Estimated by a model fitted to DFT

According to ML-predicted HSE06, the V_Hf-Mn_i complex in HfO2 (space group Pca21) has a stabilization energy of the pair in v_Hf(-2) + Mn_i(+2) → v_Hf–Mn_i(0) of 5.32 eV.